All results below come from a machine-learned surrogate that estimates what the named method would give; none is a calculation or measurement. Some random noise has been added.

ML-estimated DFT-HSE06 predicts the binding energy Eb for neutral defects (positive means attraction) for a fluorine-for-oxygen substitution next to a strontium-for-silicon substitution in sinoite (disilicon dinitride oxide) to be about 6.0 eV.
In the case of an extra vanadium atom between lattice sites bound to a vacancy with two Mg on neighbouring lattice sites in diamond-cubic Ge (No. 227), the capture energy (drop in energy on adding one neutral interstitial to the neutral cluster) from ML-estimated DFT-HSE06 is about 2.3 eV.
ML-estimated DFT-r2SCAN best-site segregation energy (interface minus semiconductor interior) for an interstitial boron atom at the boundary between Si(001) and a film of Cu (remark: an idealized interface): -2.9 eV.
Entry for one silver atom in an interstitial position at the interface between CaSi and Si(110) (remark: an idealized interface): ML-estimated DFT-r2SCAN best-site segregation energy = about -1.1 eV.
Property: segregation energy (best interface site versus semiconductor bulk, negative values favour pile-up); system: indium substituting for Si at the interface that Si(111) forms with CoSi (FeSi type) (remark: an idealized interface); ML-estimated DFT-r2SCAN value: about -1.29 eV.
Using ML-estimated DFT-r2SCAN, we find that the work of separation after relaxation for 4H-structured SiC(11-20) coated with Sn(100), with 7.5 atoms of chlorine per square nanometre at the boundary (remark: not checked against measurements) is about 0.9 J/m^2.
